{"formula": "Sr3MgSiTe2Pt", "sg": "C2/m", "xc": "ML-DFT (r2SCAN)", "elastic constant (C33) [GPa]": 74}